Estimates, from a fitted model

For each compound: ML-estimated hardness [GPa]; ML-estimated melting point [K]; ML-estimated shear modulus [GPa]; ML-estimated atomic volume [Å³]; ML-estimated Debye temperature Θ_D [K]
iron platinum palladium selenide Fe0.1485Pt0.8415Pd0.08Se2 | 1.7, 1100, 28, 20.3, 215
erbium nickel carbide ErNiC | 7.4, 1900, 65, 14.07, 333
Na8Sb4Si | 1.8, 970, 11, 29.4, 212
hafnium tungsten carbide Hf0.6W0.4C | 23, 3500, 200, 11.40, 550
Ga2.13Co0.87Mn intermetallic | 5.2, 1200, 68, 13.46, 388
strontium iron germanide SrFeGe | 4.1, 1400, 31, 22.7, 260
rubidium cesium fluoride Rb0.2Cs0.8F | 0.49, 950, 11, 26.0, 181
barium yttrium scandium germanide Ba2Y9Sc3Ge10 | 4.6, 2000, 46, 24.9, 318
Pt0.22Rh0.78 intermetallic | 1.0, 2100, 130, 14.03, 415
FeCoAgPt intermetallic | 2.5, 1400, 54, 13.92, 264
molybdenum tetraboride | 33, 2500, 230, 7.99, 946
Ge2CdTb2 | 4.5, 1700, 52, 22.3, 296
tantalum vanadium carbide Ta0.5V0.5C | 32, 3300, 210, 10.14, 692
Pd3In intermetallic (Pmmn, #59) | 2.8, 1600, 49, 15.75, 267
terbium lanthanum niobium oxide TbLa11Nb4O28 | 6.3, 2300, 64, 14.82, 412
BNbTa | 21, 2800, 170, 13.53, 494
gallium iron silicide Ga2Fe3Si3 | 7.8, 1300, 100, 12.76, 555
iron sulfide Fe4S3 | 3.7, 1300, 47, 14.27, 373
MgSiN2Yb0.0184Tm0.0016O0.03 | 17, 2100, 110, 10.75, 866
Cs2TiCu2Te4 | 2.0, 1200, 14, 32.0, 166
scandium tantalum carbide Sc2Ta6C | 8, 2300, 75, 17.54, 270
sodium hexafluoroindate | 1.7, 1200, 22, 13.57, 356
Mg5C3Se4O19 | 4.0, 1000, 33, 12.22, 432
Ta0.86Re0.14 intermetallic | 4.4, 2900, 90, 17.55, 277